These calculated values have been blurred a little, so none is exact.

The short answer is that the approximate dielectric-dependent hybrid+SOC valence-band edge of CaHfO₃ above that of PbHf₀.₂₅Sn₀.₇₅O₃ for a CaHfO₃/PbHf₀.₂₅Sn₀.₇₅O₃ heterostructure (substrate: CaHfO₃(001)) is about -0.89 eV.
As for In0.75Al0.25As/In0.6875Al0.125Ga0.1875As on GaAs0.375Sb0.625(001), the valence-band edge of In₀.₇₅Al₀.₂₅As above that of In₀.₆₈₇₅Al₀.₁₂₅Ga₀.₁₈₇₅As with approximate HSE06+SOC comes out at 0.05 eV.
Property: valence-band edge of ZnSe above that of Cd₀.₁₂₅Mg₀.₈₇₅S; system: ZnSe/Cd0.125Mg0.875S on ZnSe(001); approximate HSE06+SOC value: 1.44 eV.
Property: valence-band edge of GaSb above that of Al₀.₅Ga₀.₅As₀.₅Sb₀.₅; system: a GaSb/Al₀.₅Ga₀.₅As₀.₅Sb₀.₅ heterostructure (substrate: GaSb(110)); approximate HSE06+SOC value: about 0.28 eV.
Density functional theory with approximate HSE06+SOC puts the valence-band edge of Cd₀.₄₃₇₅Mg₀.₅₆₂₅S₀.₀₆₂₅Te₀.₉₃₇₅ above that of CdTe for a Cd₀.₄₃₇₅Mg₀.₅₆₂₅S₀.₀₆₂₅Te₀.₉₃₇₅/CdTe heterostructure (substrate: CdTe(001)) at about -0.27 eV.
The approximate dielectric-dependent hybrid+SOC value of the valence-band edge of CaSnO₃ above that of KNbO₃ for a CaSnO₃/KNbO₃ heterostructure (substrate: KTaO₃(001)) is -1.06 eV.
Entry for GaAs0.4375P0.5625/AlAs0.75P0.25 on GaAs(110): approximate HSE06+SOC valence-band edge of GaAs₀.₄₃₇₅P₀.₅₆₂₅ above that of AlAs₀.₇₅P₀.₂₅ = about 0.4 eV.
